Estimated by a model fitted to DFT

Q: What does ML-HSE06 give for Ca in place of one Ga atom next to Cu substituting for Ga in wurtzite GaN?
A: The binding energy (positive if they attract) (Ca_Ga(+1) + Cu_Ga(0) → Ca_Ga–Cu_Ga(+1)) is 0.74 eV.

Task: estimate the estimated HSE06 result for the nearest-neighbour pair of the Se_O substitutional defect and Zn occupying one In site in bixbyite In2O3.
Answer: association energy for Se_O(+2) + Zn_In(+1) → Se_O–Zn_In(+3) 2.95 eV

Task: estimate the ML-estimated HSE06 result for the Hf vacancy as a nearest neighbour of the Lu_Hf substitutional defect in ferroelectric orthorhombic HfO2.
Answer: pair binding energy for a Fermi level at mid-gap -0.48 eV

Task: estimate the surrogate HSE06 result for a vacancy on the Si sublattice and one Cr atom in an interstitial position on neighbouring sites in diamond cubic Si [Fd-3m].
Answer: binding energy (positive if they attract) (v_Si(-1) + Cr_i(+1) → v_Si–Cr_i(0)) 2.44 eV